Estimates from a network trained on simulations for materials that may not exist.

[ML-HSE06 on a learned potential's paths] Zn4Se3S in P-43m, V(Zn) migration, ion charge: 2, path: the easiest: migration energy barrier = 1.1 eV